Estimates for ideal, clean interfaces

## CuAl₂(110)/wurtzite CuI(101̄0)
ML-predicted r2SCAN+rVV10 results
remark: this method failed a lab check: work of separation
work of separation (WoS): 0.9 J/m^2

## Pnma NiSi(001) on F-43m LiZnN(110)
ML-predicted r2SCAN+rVV10 results
remark: this method failed a lab check: work of separation
work of separation (WoS): 3.3 J/m^2